Estimated by a model fitted to DFT

formula & theory & remark & W$_{sep}$ [J/m^2] \\
\hline
α-Ti$_3$AlC$_2$(0001) on cubic LaB$_6$(111) & estimated r²SCAN+rVV10 & - & 3.85 \\
cubic Fe(110) on monoclinic Ta$_2$O$_5$(111) & estimated r²SCAN+rVV10 & this method failed a lab check: work of separation & 1.5 \\
Fd-3m LaPt2(111) on C2/c Pd5B2(100) & estimated r²SCAN+rVV10 & - & 3.52 \\
B2 LiTl(111) on tetragonal TiAl$_3$(112) & estimated r²SCAN+rVV10 & - & 1.55 \\
cubic Ir$_3$Ge$_7$(100) on tetragonal Ba$_2$Nb$_5$O$_9$(001) & estimated r²SCAN+rVV10 & - & 1.45 \\
tetragonal BaTiO$_3$(100) on orthorhombic InGaN$_2$(100) [wurtzite (11-20)] & estimated r²SCAN+rVV10 & - & 2.64 \\
orthorhombic HfSi$_2$(001) on hexagonal Pr(0001) & estimated r²SCAN+rVV10 & - & 2.7 \\
tetragonal Ta$_2$B(001) on cubic SrZrO$_3$(100) & estimated r²SCAN+rVV10 & this method failed a lab check: work of separation & 2.73 \\
trigonal TiSe$_2$(0001) on trigonal InSiTe$_3$(0001) & estimated r²SCAN+rVV10 & this method failed a lab check: work of separation & 0.3 \\
monoclinic As$_2$S$_3$(010) on orthorhombic ThSe$_2$(101) & estimated r²SCAN+rVV10 & - & 0.33 \\
Pnma NiSi(111) on Pm-3m FeRh(100) & estimated r²SCAN+rVV10 & - & 4.28 \\
cubic YP(100) on rhombohedral perovskite PrAlO$_3$(01$\bar{1}$2) & estimated r²SCAN+rVV10 & this method failed a lab check: work of separation & 0.87 \\
Zr(0001) on Pd-ended PdCoO$_2$(0001) & estimated r²SCAN+rVV10 & this method has passed no lab check, and failed one on pairs that react & 5.9 \\
cubic PtSn$_2$(110) on cubic antiperovskite Sr$_3$BiN(110) & estimated r²SCAN+rVV10 & this method failed a lab check: work of separation & 0.9 \\
Fm-3m Ir(100) on Fm-3m Al(100) & estimated r²SCAN+rVV10 & - & 6.62 \\
MAX-phase Ti$_2$GaN(0001) on tetragonal CoGa$_3$(111) & estimated r²SCAN+rVV10 & - & 4.05 \\
cubic LaS(100) on orthorhombic Ca$_2$Ge(100) & estimated r²SCAN+rVV10 & this method failed a lab check: work of separation & 0.87 \\
I41/amd Sn(101) on P4/nmm PaAs2(001) & estimated r²SCAN+rVV10 & - & 1 \\
Ru(0001) on TaN-ended Ta$_2$N(11$\bar{2}$1) & estimated r²SCAN+rVV10 & this method has passed no lab check, and failed one on pairs that react & 5.06 \\
t-HfO$_2$(101) on hexagonal ZnO(0001)B & estimated r²SCAN+rVV10 & - & 2.42 \\
I4/mmm Mn2Au(001) on Fm-3m Pt(111) & estimated r²SCAN+rVV10 & - & 4.44 \\
cubic CsAu(110) on monoclinic ScNbO$_4$(110) & estimated r²SCAN+rVV10 & - & 0.49 \\
Sr(111) on NaCl(001) & estimated r²SCAN+rVV10 & this method failed a lab check: a work of adhesion's change between two substrates & 0.29 \\
tetragonal MoSi$_2$(001) on tetragonal LiOH(001) & estimated r²SCAN+rVV10 & this method failed a lab check: work of separation & 0.31 \\
β-Co(100) on rhombohedral NaYS$_2$(10$\bar{1}$4) & estimated r²SCAN+rVV10 & this method failed a lab check: work of separation & 1.37 \\
body-centered cubic Mo(110) on rhombohedral AgScO$_2$(11$\bar{2}$0) & estimated r²SCAN+rVV10 & this method failed a lab check: work of separation & 2.24 \\
cubic ZnFe$_2$O$_4$(100) on tetragonal AgGaSe$_2$(101) & estimated r²SCAN+rVV10 & - & 1.05 \\
tetragonal TiSb$_2$(101) on orthorhombic YBO$_3$(100) & estimated r²SCAN+rVV10 & this method failed a lab check: work of separation & 1.4 \\
cubic Nb$_3$Al$_2$C(100) on face-centered cubic Pd(111) & estimated r²SCAN+rVV10 & - & 4.48 \\
cubic LaNi$_2$(111) on rhombohedral Al$_4$C$_3$(0001) & estimated r²SCAN+rVV10 & this method failed a lab check: work of separation & 1.68 \\
cubic NiAl(110) on orthorhombic SrSn(111) & estimated r²SCAN+rVV10 & - & 1.55 \\
orthorhombic Ag$_3$Sn(001) on CrB-type TaB(010) & estimated r²SCAN+rVV10 & - & 3.35 \\